Q: What does ML-r2SCAN+rVV10 give for the (110) surface of Hg2GeSe4 (Pc)?
A: The VBM depth below vacuum is 5.71 eV.